Estimated by a model fitted to DFT

## CaF2 [Fm-3m], C_Ca-O_i pair
ML-estimated HSE06 results
remark: shallow levels aren't counted
(+2/+1) level measured from the valence band maximum: 2.74 eV

## silicon, complex of a substitutional Zn impurity and the vanadium interstitial
surrogate HSE06 hybrid DFT results
remark: shallow levels aren't counted
(+/0) donor level above the valence band: 0.44 eV

## β-Ga2O3, one Fe atom in an interstitial position in the first coordination shell of La on the Ga sublattice
estimated HSE06 results
remark: shallow levels aren't counted
E(+2/+1) − E_VBM: 2.12 eV

## wurtzite GaN [P63mc], Sn on the Ga sublattice with F at an interstitial site as its nearest neighbour
ML-estimated HSE06 results
remark: shallow levels aren't counted
(+2/0) level measured from the valence band maximum: 0.12 eV